# ML estimates

Calculations on Si₉O₄N₆ (Cm) (T/K = 300) with ML-r²SCAN yield a median phonon mean free path for heat conduction of 143 nm.
Calculations on WBaSO₃ (Pmn2₁) (T/K = 300) with ML-r²SCAN yield a median phonon mean free path for heat conduction of 10.9 nm.
Calculations on ScAl2CrS6 (I4/m) (at 300 K) with ML-r²SCAN yield a median phonon mean free path for heat conduction of 75 nm.
With ML-r²SCAN, we obtain for SnBa₂O₂S₂ (C2/m) (T/K = 300) a median phonon mean free path for heat conduction of 28.2 nm.